Crystal	Space group	Method	Predicted electronic band gap [eV]
lanthanum zirconium oxide La2Zr3O9	#4	ML-HSE06	5.3
GaScO3	C2/c	ML-DD-RSH-CAM	6.9
NaY7Mo3Se2O24	P21	ML-HSE06	3.9
ordered Ca0.5Sr0.5La2O4	#26	ML-HSE06	4.6
rubidium niobium bromide RbNb4Br11	#51	ML-HSE06	1.0
Na3AuMn3O3(AsO4)3	P63/m	ML-HSE06	2.4
Cd3Sb(H2PO3)8·4H2O	P1	ML-HSE06	2.5
CsBaSr2Mg7Al9N16	#1	ML-DD-r²SCANH with spin-orbit coupling	4.4
Cs4LiSn8TeI3Br8Cl8	P1	ML-HSEsol	2.6
Eu3GeAs	#11	ML-HSE06	0.0
Bi3O4Cl	#11	ML-GW (G0W0@r²SCAN)	4.0
YTeI	#129	ML-HSE06	1.8
Cs3OI	#221	ML-HSE06	1.8
CoBO2	#194	ML-GW (G0W0@r²SCAN)	2.3
ordered SnSe0.5S1.5	#187	ML-HSE06	1.5
hafnium niobium copper oxide Hf2NbCu5O9	#107	ML-DD-r²SCANH with spin-orbit coupling	2.3
Mg4As2Po	#194	ML-HSE06+D3	1.0
PbCeGd11Cu3O24	#1	ML-HSE06	2.2
Sc2B3C2	#65	ML-HSE06	0.0
K3Pu3Mg2NiS9	#63	ML-GW (G0W0@r²SCAN)	1.0
Sc2Zr3H4S2	#139	ML-HSE06	0.0
BaHfSe3	C2/c	ML-HSE06	1.1
potassium copper thorium sulfide K3Cu3Th2S7	#63	ML-GW (G0W0@HSE06)	2.7
barium scandium gallium oxide Ba4ScGa3O10	#14	ML-HSE06	5.2